Crystal & Space group & Functional & Bulk modulus B [GPa] \\
\hline
monoclinic TiVSe$_4$ & P2/m & ML-r2SCAN+D4 & 34.4 \\
tetragonal Ca$_3$Nb$_2$Rh$_2$ & I4/mmm & ML-r2SCAN & 50.6 \\
monoclinic Sc$_2$RhV$_3$O$_{12}$ & C2/m & ML-r2SCAN+U & 138 \\
tetragonal SrAgZnAlTe$_4$ & I$\bar{4}$ & ML-r2SCAN+rVV10 & 39.6 \\